Rough figures, taken from calculations and perturbed at random.

In approximate DFT-r2SCAN, the grain-boundary segregation free energy ΔG_seg associated with W-doped Ni at 700 K is about -0.01 eV.
Note on Os in Ir at 400 K: grain-boundary segregation free energy ΔG_seg with approximate DFT-r2SCAN is -0.01 eV.
Going by approximate DFT-r2SCAN, the grain-boundary segregation free energy ΔG_seg for Ru-doped Mo at 650 K should be about -1.03 eV.
Using approximate DFT-r2SCAN, we find that the grain-boundary segregation free energy ΔG_seg for Zr-doped Pt at 850 K is -0.2 eV.
The approximate DFT-r2SCAN result for the grain-boundary segregation free energy ΔG_seg of W-doped Rh at 600 K is about -0.2 eV.
The grain-boundary segregation free energy ΔG_seg obtained with approximate DFT-r2SCAN for Au-doped Ir at 800 K is about -0.49 eV.
We consider Y-doped Ta at 400 K, for which the approximate DFT-r2SCAN grain-boundary segregation free energy ΔG_seg is -1.45 eV.
The predicted grain-boundary segregation free energy ΔG_seg for Tl in Ni at 500 K, using approximate DFT-r2SCAN, is about -1.11 eV.
In the approximate DFT-r2SCAN description of Ca-doped W at 700 K, the grain-boundary segregation free energy ΔG_seg is -1.70 eV.
This section concerns Ge-doped Al at 850 K, whose grain-boundary segregation free energy ΔG_seg in approximate DFT-r2SCAN is -0.30 eV.
When S-doped Cu at 800 K is treated with approximate DFT-r2SCAN, the grain-boundary segregation free energy ΔG_seg is about -0.7 eV.
